Machine-learning estimates

- Sc3Ni4P4 [#71]: ML-r²SCAN ħω_p 2.6 eV
- Al3Be/amorphous ZrO2 interface, interfacial oxygen 4.5 nm⁻²: ML-r²SCAN (remark: a learned potential made the glass; this method failed a lab check) EWF 3.6 eV
- C9H11NOS [#2]: ML-r²SCAN predicted E_g 3.3 eV
- NaWO2(AsO4) [#33]: ML-r²SCAN heat of formation -1.9 eV per atom
- GaAs0.9375P0.0625/In0.4375Al0.4375Ga0.125As on In0.3125Al0.6875P(001): ML-HSE06+SOC (remark: this method failed a lab check) valence-band offset (GaAs0.9375P0.0625 minus In0.4375Al0.4375Ga0.125As) 0.0 eV
- Sc2Ti5O13 [#63], (100) surface: ML-r²SCAN surface energy per unit area 0.9 J m-2
- Li8Cd2As2Te3 [#166], neutral Te vacancy, Te-rich chemical potentials: ML-r2SCAN+rVV10 defect formation enthalpy ΔH_f 4.1 eV
- Cu2WTe4 [#112], W vacancy, growth conditions giving the lowest defect formation energy: ML-r2SCAN with HSE06 band edges (remark: further charges may be stable) formation energy with the Fermi level at midgap 1.6 eV
- monolayer α-In2Se3 (tetrahedral In down) on Sc(0001): ML-r2SCAN+rVV10 with HSE06 band edges (remark: this method failed a lab check) n-SBH 0.4 eV
- Ni2Cu5Zn5 [#47]: ML-r²SCAN shear modulus μ 51 GPa
- CaPdAl9 [#194]: ML-r²SCAN intrinsic resistivity at 300 K 19 μΩ·cm
- BaPt2S3 [#92], Ba vacancy, growth conditions giving the lowest defect formation energy: ML-r2SCAN with HSE06 band edges (remark: further charges may be stable) formation energy with the Fermi level at midgap 0.8 eV
- GaN–amorphous In0.6Ti0.4O1.7 interface: ML-r2SCAN with hybrid band edges (remark: a learned potential made the glass; this method failed a lab check) conduction-band offset (In0.6Ti0.4O1.7 minus GaN) -0.3 eV
- SrCoAs2O7 [#14]: ML-r²SCAN shear modulus μ 35 GPa
- CoAl3O6 [P1]: ML-r2SCAN+U, with HSE06's ε∞ static relative permittivity 10
- Ta3Ir on amorphous Al2O3: ML-r²SCAN (remark: a learned potential made the glass; this method failed a lab check) EWF 3.9 eV